Calculated results with some random noise added

When interstitial F next to interstitial H in monoclinic ZrO2 (P21/c) is calculated with approximate HSE06 (remark: F_i–H_i can rearrange into a lower defect), the charge transition level (+1/0) below the conduction band minimum is 5.07 eV.
When the nearest-neighbour pair of the V_O defect and the Hf-on-Si substitution in α-quartz SiO2 is calculated with approximate HSE06, the energy of the 0/-1 transition below the conduction band bottom is 0.55 eV.
When interstitial H in the first coordination shell of the Sn_Ga substitutional defect in hexagonal GaN is calculated with approximate HSE06, the +2/0 transition level relative to the CBM (downward) is 0.79 eV.
We ran approximate HSE06 on the Al_Zr-Y_Zr pair in HfZrO4 (Pc) (an ordered alloy) and found that its energy of the 0/-2 transition below the conduction band bottom is 3.63 eV.
When the Nb_Hf-Y_Hf pair in monoclinic HfO2 is calculated with approximate HSE06, the ε(-1/-2) measured down from the conduction band edge is 0.79 eV.